Estimates, from a fitted model

# ML-estimated formation enthalpy [eV/atom]; ML-estimated polycrystalline bulk modulus [gigapascals]
intermetallic ScIn | -0.54 67
copper rhenium fluoride (CuReF$_{6}$) | -2.04 24.2
strontium niobium nitride (SrNbN$_{2}$) [R-3m, no. 166] | -1.41 180
CsK2GeH2F9 | -2.67 22.3
Ca14Ge19 | -0.56 53
Na5Si3 [P4/ncc] | -0.10 26.0
Br1 Cu1 H2 Li1 | -0.58 25.8
Sr6Ca2Hg3Te8S3 | -1.50 39.2
intermetallic Ga$_{0.99}$Cd$_{0.01}$ [I4/mmm, no. 139] | -0.04 60
F2 H8 Mg1 O4 | -1.59 32.6
CoSi2Ag4F14 | -2.42 55
nickel tungsten fluoride (NiWF$_{6}$) | -2.46 25.8
NaAg9Se5 | -0.23 54
hafnium indium arsenide (HfInAs$_{3}$) | -0.59 78
palladium selenide (Pd$_{5}$Se$_{4}$) | -0.32 104
TePbO4 | -1.23 78